compound	space group	case	functional	remark	result
C<sub>6</sub>H<sub>2</sub>N<sub>3</sub>Cl<sub>3</sub>	C2/c, #15	-	ML-r²SCAN+rVV10	-	conduction-band effective mass 5.0 m0
Sc<sub>5</sub>Zn<sub>10</sub>Pd<sub>3</sub>Ru<sub>2</sub>	C2, #5	-	ML-DFT-r2SCAN	-	shear modulus 43.2 GPa
R3m InGaZnO4(11-20) on Pm-3m BaZrO3(110)	-	-	ML-r²SCAN+rVV10 with HSE06 band edges	-	valence band offset E<sub>v</sub>(InGaZnO<sub>4</sub>) − E<sub>v</sub>(BaZrO<sub>3</sub>) -0.02 eV
Ga<sub>4</sub>Si<sub>3</sub>Ag<sub>6</sub>S<sub>15</sub>	R-3, #148	-	ML-DFT-r2SCAN	-	average linear thermal expansion coefficient at 300 K 10.3 10⁻⁶/K
MgNi4Sn6	I-42m	-	ML-DFT-r2SCAN	-	estimated E<sub>g</sub> 0.00 eV
I-42d ZnGeP2(100) on C2/c BiVO4(010)	-	-	ML-r²SCAN+rVV10	this method failed a lab check	work of separation (WoS) 0.79 J/m^2
Ca<sub>2</sub>Cu<sub>4</sub>SnGe<sub>3</sub>	P-4m2, #115	-	ML-r²SCAN, quasi-harmonic to first order	-	r2SCAN-calculated average linear thermal expansivity at T = 300 K 16.8 10⁻⁶/K
Ca2TiO4	C2/m	Sr on O's site	ML-DFT-HSE06	further charges may be stable	(0/+) charge transition level above the VBM 4.02 eV